Machine-learning estimates, not calculations

{"compound": "Fm-3m Pt(110) on F-43m GaSb(100)", "method": "ML-r2SCAN+rVV10", "remark": "this method failed a lab check: work of separation", "interfacial work of separation [J m⁻²]": 3.3}
{"compound": "Fe (110)/PbO (001)", "method": "ML-r2SCAN+rVV10", "remark": "this method failed a lab check: a work of adhesion's change between two substrates", "interfacial work of separation [J m⁻²]": 1.1}
{"compound": "AlAs (100) on top of SiO2 (001) [P4_12_12]", "method": "ML-r2SCAN+rVV10", "interfacial work of separation [J m⁻²]": 1.9}
{"compound": "P4/mmm CoPt(001) on F-43m CdS(100)", "method": "ML-r2SCAN+rVV10", "remark": "this method failed a lab check: work of separation", "interfacial work of separation [J m⁻²]": 2.4}
{"compound": "FeNi3 (100) on top of ZrSi2 (001)", "method": "ML-r2SCAN+rVV10", "interfacial work of separation [J m⁻²]": 4}
{"compound": "WP2 (021) on top of PrPt2 (100)", "method": "ML-r2SCAN+rVV10", "interfacial work of separation [J m⁻²]": 3.2}
{"compound": "Mn5Ge3 (10-10) on top of CsAu (110)", "method": "ML-r2SCAN+rVV10", "remark": "this method failed a lab check: work of separation", "interfacial work of separation [J m⁻²]": 0.9}
{"compound": "NiTe2 (0001) on top of Nb3B4 (001)", "method": "ML-r2SCAN+rVV10", "interfacial work of separation [J m⁻²]": 2.6}
{"compound": "TbHg (110) on top of ScAuSn (110)", "method": "ML-r2SCAN+rVV10", "remark": "this method failed a lab check: work of separation", "interfacial work of separation [J m⁻²]": 2.2}
{"compound": "TiH2 (101) on top of Sr2NI (11-20)", "method": "ML-r2SCAN+rVV10", "remark": "this method failed a lab check: work of separation", "interfacial work of separation [J m⁻²]": 0.8}
{"compound": "RbO (001) on top of NdAlO3 (10-14)", "method": "ML-r2SCAN+rVV10", "interfacial work of separation [J m⁻²]": 0.3}
{"compound": "RbSmO2 (10-14) on top of GdTaO4 (010)", "method": "ML-r2SCAN+rVV10", "interfacial work of separation [J m⁻²]": 1}
{"compound": "RuAl (100) on top of cubic TaN (100)", "method": "ML-r2SCAN+rVV10", "interfacial work of separation [J m⁻²]": 6.3}
{"compound": "Hf2Ge (101) on top of Tc (0001)", "method": "ML-r2SCAN+rVV10", "interfacial work of separation [J m⁻²]": 4}
{"compound": "Ni3Si (111) on top of Cu3Al (001)", "method": "ML-r2SCAN+rVV10", "interfacial work of separation [J m⁻²]": 3.9}
{"compound": "Fm-3m ScB12(110) on Pnnm CaCl2(010)", "method": "ML-r2SCAN+rVV10", "remark": "this method failed a lab check: work of separation", "interfacial work of separation [J m⁻²]": 1}
{"compound": "FeSn (0001) on top of Ca3WO6 (001)", "method": "ML-r2SCAN+rVV10", "remark": "this method failed a lab check: work of separation", "interfacial work of separation [J m⁻²]": 1.1}
{"compound": "Cmcm LaRh(010) on Fm-3m Cs2PtCl6(110)", "method": "ML-r2SCAN+rVV10", "remark": "this method failed a lab check: work of separation", "interfacial work of separation [J m⁻²]": 1.3}
{"compound": "I4/mmm ZrH2(101) on Immm K2PtS2(011)", "method": "ML-r2SCAN+rVV10", "remark": "this method failed a lab check: work of separation", "interfacial work of separation [J m⁻²]": 0.6}
{"compound": "NbRu (101) on top of K2S3 (110)", "method": "ML-r2SCAN+rVV10", "remark": "this method failed a lab check: work of separation", "interfacial work of separation [J m⁻²]": 1.8}
{"compound": "SnTe (100) on top of RuSi (100)", "method": "ML-r2SCAN+rVV10", "interfacial work of separation [J m⁻²]": 1.8}
{"compound": "Bi (01-12) on top of V3Si (110)", "method": "ML-r2SCAN+rVV10", "interfacial work of separation [J m⁻²]": 3}
{"compound": "InNbO4 (010) on top of hexagonal GaN (10-10)", "method": "ML-r2SCAN+rVV10", "interfacial work of separation [J m⁻²]": 2.2}
{"compound": "In (110) on top of RuO2 (101)", "method": "ML-r2SCAN+rVV10", "interfacial work of separation [J m⁻²]": 1.7}
{"compound": "TmIn3 (110) on top of In (101)", "method": "ML-r2SCAN+rVV10", "interfacial work of separation [J m⁻²]": 1.4}
{"compound": "Os (0001)/V2C (110)", "method": "ML-r2SCAN+rVV10", "remark": "this method has passed no lab check, and failed one on pairs that react", "interfacial work of separation [J m⁻²]": 5.3}
{"compound": "Bi2SiO5 (100) on top of Sr2TiO4 (001)", "method": "ML-r2SCAN+rVV10", "interfacial work of separation [J m⁻²]": 1.5}
{"compound": "Fm-3m InTe(111) on Fm-3m Co2FeSi(110)", "method": "ML-r2SCAN+rVV10", "interfacial work of separation [J m⁻²]": 1.6}
{"compound": "Pm-3m TbZn(100) on C2/m Al2O3(100)", "method": "ML-r2SCAN+rVV10", "remark": "this method failed a lab check: work of separation", "interfacial work of separation [J m⁻²]": 1.2}
{"compound": "Zr3Al3C5 (0001) on top of TiSi (001)", "method": "ML-r2SCAN+rVV10", "interfacial work of separation [J m⁻²]": 2.2}
{"compound": "Fd-3m LaNi2(100) on Pnma NiGe(101)", "method": "ML-r2SCAN+rVV10", "interfacial work of separation [J m⁻²]": 2.9}
{"compound": "P63/mmc Mg(0001) on I-43d Y2C3(110)", "method": "ML-r2SCAN+rVV10", "interfacial work of separation [J m⁻²]": 1.5}